Estimates for ideal, clean interfaces

When tetragonal Ga₂AsP(112) [zincblende (110)]/tetragonal AlGaAs₂(112) [zincblende (110)] is calculated with ML-r2SCAN+rVV10, the work of separation is 1.89 J/m2.
We ran ML-r2SCAN+rVV10 on cubic ZrIr₃(111)/cubic ZrRh₃(110) and found that its work of separation is 4.4 J/m2.